# Approximate values from a learned model for possibly hypothetical materials (not first-principles results)

ML-HSE06 + SOC run on In0.4375Al0.5Ga0.0625As–AlAs heterointerface on a (001) GaAs substrate finished: predicted energy gap of AlAs = 1.98 eV